Values estimated by a neural network for materials that may not exist (not calculations).

When a C_Sb center in half-Heusler PtTmSb is calculated with ML-r²SCAN with HSE06 band edges (remark: further charges may be stable; 4f levels left out), the (-/0) acceptor level above the valence band is 0.00 eV. When a Pb_Y center in Mo2TaY5O16 in P2/c is calculated with ML-r²SCAN with HSE06 band edges (remark: further charges may be stable), the (-/0) acceptor level above the valence band is 1.60 eV. We ran ML-r²SCAN with HSE06 band edges on an O_i center in ZrInSbO6 in P321 (remark: further charges may be stable) and found that its (-/0) acceptor level above the valence band is 3.02 eV. When a Si_Te center in YNaTe4 in P4/nbm is calculated with ML-r²SCAN with HSE06 band edges (remark: further charges may be stable), the (-/0) acceptor level above the valence band is 0.22 eV. When a W_H center in SnOHBr in P212121 is calculated with ML-r²SCAN with HSE06 band edges (remark: further charges may be stable), the (-/0) acceptor level above the valence band is 2.39 eV. When a N_S center in Be3CdS4 in R3m is calculated with ML-r²SCAN with HSE06 band edges (remark: further charges may be stable), the (-/0) acceptor level above the valence band is 0.39 eV. When S on F's site in BaMgBiF in P4/nmm is calculated with ML-r²SCAN+rVV10 with HSE06 band edges (remark: further charges may be stable), the (-/0) acceptor level above the valence band is 0.23 eV. When a B_Ca center in Ca4LiB3N6 in Im-3m is calculated with ML-hybrid DFT (HSE06) (remark: further charges may be stable), the (-/0) acceptor level above the valence band is 2.89 eV.